The following values are all machine-learning estimates of the named functional's results, rather than calculations or measurements. Some random noise has been added.

The relaxed interfacial work of separation for Rh (111)/LaPO4 (010) with 1.0e15 atoms/cm² of H between film and substrate (remark: this method failed a lab check: a work of adhesion's change between two substrates), according to ML-estimated r2SCAN+rVV10, is 0.6 J m-2.
ML-estimated r2SCAN meta-GGA | Pt (001) on SrMoO4 (112) with N at a dose of 4.6e14 cm^-2 between them (remark: not checked against measurements) | work of adhesion (energy per area to part the interface into relaxed surfaces, leaving the impurity where the energy is lower) | 0.23 J m-2
The value we adopt for the ML-estimated r2SCAN meta-GGA interfacial work of separation of TiAl (101) on IrO2 (100) with 12.7 atoms/nm² of H where the two meet (remark: not checked against measurements) is 3.6 J m-2.
What does ML-estimated r2SCAN meta-GGA give for the work of separation after relaxation of the Na (110)-on-C54-type TiSi2 (001) interface carrying O at 5.1 atoms per nm² (remark: not checked against measurements)? 1.3 J m-2.
When W (110) in contact with baddeleyite-type HfO2 (-111) across an interface containing P at 6.9 atoms per nm² (remark: not checked against measurements) is treated with ML-estimated r2SCAN meta-GGA, the relaxed separation work (lower of the values for leaving the impurity on the film or on the substrate) is 0.4 J m-2.
For the relaxed work of separation (cost per unit area of detaching the film, with the impurity on the more favourable face) for Pb (001) on N-ended Ti3AlN (001) with an amount of O equivalent to 1.45 ML between them (remark: this method has passed no lab check, and failed one on pairs that react), the ML-estimated r2SCAN+rVV10 value is 0.5 J m-2.
Density functional theory with ML-estimated r2SCAN meta-GGA puts the interfacial work of separation (both surfaces relaxed, impurity retained by the one that binds it more strongly) for Ti (0001) on Sr-ended SrHfO3 (010) with S at a dose of 3.0e14 cm^-2 trapped beneath the film (remark: not checked against measurements) at 1.5 J m-2.
For a layer of Pt (001) on a substrate of RuO2 (100) with Si at a coverage of 1/3 ML sandwiched between them (remark: not checked against measurements), ML-estimated r2SCAN meta-GGA gives the interfacial work of separation as about 1.51 J m-2.
ML-estimated r2SCAN+rVV10 | the TiN (001)/MoSi2 (001) stack with a sheet density of 1.5e15 F atoms per cm² between the layers (remark: this method has passed no lab check, and failed one on pairs that react) | relaxed work of adhesion | about 1.3 J m-2
For Au (111) on Ti-ended TiB2 (0001) with 12.6 S atoms per square nanometre where the two meet (remark: this method has passed no lab check, and failed one on pairs that react), the relaxed work of separation (impurity left on the energetically preferred surface) at the ML-estimated r2SCAN+rVV10 level of theory is 1.38 J m-2.
System: a layer of Ag (001) on a substrate of RuB2 (110) with N at a dose of 7.6e14 cm^-2 sandwiched between them (remark: not checked against measurements); functional: ML-estimated r2SCAN meta-GGA; relaxed separation energy per unit area: 1.64 J m-2.
The film-substrate work of separation (including relaxation, with the impurity remaining on the surface where it is more stable) for rutile-type TiO2 (110) coated with Cu (111), with 2.6 S atoms per square nanometre at the boundary (remark: this method failed a lab check: a work of adhesion's change between two substrates), according to ML-estimated r2SCAN+rVV10, is about 1.0 J m-2.
